Estimates from a network trained on simulations (not simulated directly)

According to ML-r2SCAN, Ti29.2Mg3.1Si2.1O65.6 glass (remark: a learned potential made the glass) has an energy of formation of -2.77 eV per atom.
At the ML-r2SCAN+D3 level, amorphous As9Ge27Se58S6 (remark: a learned potential made the glass) shows an energy of formation of -0.15 eV per atom.
According to ML-r2SCAN, amorphous Si66Ti34 oxynitride with 33% N (remark: a learned potential made the glass) has an energy of formation of -2.25 eV per atom.
According to ML-r2SCAN, Si20.7La16.2O58.1N5 glass (remark: a learned potential made the glass) has an energy of formation of -3.16 eV per atom.
At the ML-r2SCAN+D3 level, amorphous Ge24Si22Te54 (remark: a learned potential made the glass) shows an energy of formation of 0.06 eV per atom.
At the ML-r2SCAN+D3 level, amorphous Ga31S35Se34 (remark: a learned potential made the glass) shows an energy of formation of -0.46 eV per atom.
At the ML-r2SCAN+D3 level, GaGeTeSe glass (atomic ratio Ga:Ge:Te:Se = 10:34:42:14) (remark: a learned potential made the glass) shows an energy of formation of -0.08 eV per atom.
At the ML-r2SCAN+D3 level, amorphous As29Si6Te65 (remark: a learned potential made the glass) shows an energy of formation of 0.10 eV per atom.
According to ML-r2SCAN+D3, amorphous As36Se64 (remark: a learned potential made the glass) has an energy of formation of -0.01 eV per atom.
At the ML-r2SCAN+D3 level, SbSeS glass (atomic ratio Sb:Se:S = 12:21:67) (remark: a learned potential made the glass) shows an energy of formation of 0.03 eV per atom.
At the ML-r2SCAN+D3 level, GaAsSe glass (atomic ratio Ga:As:Se = 20:26:54) (remark: a learned potential made the glass) shows an energy of formation of -0.28 eV per atom.
According to ML-r2SCAN+D3, GeSiTe glass (atomic ratio Ge:Si:Te = 19:12:69) (remark: a learned potential made the glass) has an energy of formation of 0.05 eV per atom.
At the ML-r2SCAN+D3 level, GeSiSbTeSe glass (atomic ratio Ge:Si:Sb:Te:Se = 15:10:15:11:49) (remark: a learned potential made the glass) shows an energy of formation of -0.19 eV per atom.
At the ML-r2SCAN+D3 level, GeSiAsSe glass (atomic ratio Ge:Si:As:Se = 5:61:13:21) (remark: a learned potential made the glass) shows an energy of formation of -0.22 eV per atom.
At the ML-r2SCAN+D3 level, SiSbTeSe glass (atomic ratio Si:Sb:Te:Se = 9:11:42:38) (remark: a learned potential made the glass) shows an energy of formation of -0.08 eV per atom.
At the ML-r2SCAN+D3 level, GaGeSiSeS glass (atomic ratio Ga:Ge:Si:Se:S = 3:17:7:12:61) (remark: a learned potential made the glass) shows an energy of formation of -0.28 eV per atom.
At the ML-r2SCAN+D3 level, GaTeS glass (atomic ratio Ga:Te:S = 46:49:5) (remark: a learned potential made the glass) shows an energy of formation of -0.35 eV per atom.
At the ML-r2SCAN level, amorphous As94Al6 oxide (remark: a learned potential made the glass) shows an energy of formation of -1.86 eV per atom.
According to ML-r2SCAN+D3, amorphous As56S33Se11 (remark: a learned potential made the glass) has an energy of formation of 0.00 eV per atom.
At the ML-r2SCAN level, Sr23.1Ge19.7O46.3N10.9 glass (remark: a learned potential made the glass) shows an energy of formation of -2.34 eV per atom.
According to ML-r2SCAN, Al15Ta9.9Si9.2O65.8 glass (remark: a learned potential made the glass) has an energy of formation of -2.99 eV per atom.
At the ML-r2SCAN+D3 level, GeAsSeS glass (atomic ratio Ge:As:Se:S = 10:19:60:11) (remark: a learned potential made the glass) shows an energy of formation of -0.07 eV per atom.
According to ML-r2SCAN, Zn39.8Y8.2O52 glass (remark: a learned potential made the glass) has an energy of formation of -1.97 eV per atom.
At the ML-r2SCAN+D3 level, amorphous As20Te10S70 (remark: a learned potential made the glass) shows an energy of formation of 0.02 eV per atom.